Estimates for ideal, clean interfaces

film of PtIn2 (111) on La2GeI2 (0001) by estimated r2SCAN+rVV10 (remark: this method failed a lab check: work of separation) → separation work 0.3 J/m^2
film of Cr3C (001) on NaHF2 (01-12) by estimated r2SCAN+rVV10 (remark: this method failed a lab check: work of separation) → separation work 1 J/m^2
P213 PdGa(100) on Fm-3m PbSe(100) by estimated r2SCAN+rVV10 (remark: this method failed a lab check: work of separation) → separation work 0.9 J/m^2
P63/mmc LiNbO2(0001) on P-3m1 SnS2(0001) by estimated r2SCAN+rVV10 → separation work 0.9 J/m^2
Im-3m Ir3Ge7(100) on P4/nmm SnO(001) by estimated r2SCAN+rVV10 (remark: this method failed a lab check: work of separation) → separation work 0.6 J/m^2
Fe (110)/WO2 (111) (tugarinovite type) interface by estimated r2SCAN+rVV10 (remark: this method has passed no lab check, and failed one on pairs that react) → ideal work of separation (W_sep) 2.6 J/m^2
film of Fe3Al (100) on Fe2B (101) by estimated r2SCAN+rVV10 → separation work 4.6 J/m^2
film of Ti5Se4 (110) on V (110) by estimated r2SCAN+rVV10 → separation work 2.6 J/m^2
film of NiGe (001) on BaSe3 (100) by estimated r2SCAN+rVV10 (remark: this method failed a lab check: work of separation) → separation work 1.1 J/m^2
Ca (111)/TiB (210) (FeB type) interface by estimated r2SCAN+rVV10 (remark: this method has passed no lab check, and failed one on pairs that react) → ideal work of separation (W_sep) 2.1 J/m^2
film of Nb2Se3 (10-1) on LaNbO4 (110) by estimated r2SCAN+rVV10 (remark: this method failed a lab check: work of separation) → separation work 0.7 J/m^2
Fm-3m Au(111) on P63/mmc Ti2AlN(0001) by estimated r2SCAN+rVV10 → separation work 4.8 J/m^2